Estimated by a model fitted to DFT

wurtzite AlN (P63mc), Br on N's site next to Zr on Al's site by ML-HSE06 => association energy (Br_{N}⁰ + Zr_{Al}⁺¹ ⇌ (Br_{N}-Zr_{Al})⁺¹, positive means attraction) 1.07 eV
SiC (P63mc), Mn migration by the interstitial mechanism, 4H, charge +2 by surrogate r²SCAN => migration barrier 2.91 eV
HfZrO₄ (Pc), defect pair of As replacing O and Ga replacing Zr, ordered arrangement of the alloy atoms by ML-estimated HSE06 => association energy (As_{O}⁺¹ + Ga_{Zr}⁻¹ ⇌ (As_{O}-Ga_{Zr})⁰, positive means attraction) 1.31 eV
2H-WS2 (P63/mmc), Mg on W's site next to a vacancy of W by estimated HSE06 (remark: shallow levels aren't counted) => (-2/-1) charge transition level above the VBM 0.84 eV
wurtzite BeO, defect pair of As replacing Be and a H interstitial defect by ML-HSE06 => association energy (E_F at the CBM, positive means attraction) -0.33 eV
α-quartz SiO₂ (P3₂21), defect pair of As replacing Si and a Fe interstitial defect by ML-predicted HSE06 (remark: shallow levels aren't counted) => (+1/+2) charge transition level above the VBM 1.56 eV
cubic BAs (F4̄3m), defect pair of La replacing B and O replacing As by ML-estimated HSE06 (remark: shallow levels aren't counted) => (0/+1) charge transition level above the VBM 0.64 eV
m-ZrO₂, defect pair of Cl replacing O and a Cr interstitial defect by ML-estimated HSE06 => association energy (E_F at the CBM, positive means attraction) 0.61 eV